μ-Nb7Co6, (0001) face | ML-DFT (r2SCAN) | surface energy per unit area 2.54 J/m^2
rhombohedral ordered Cs0.125Rb0.375Na0.5Br [R-3m] | ML-hybrid DFT (HSE06) | estimated VBM–CBM gap 5.28 eV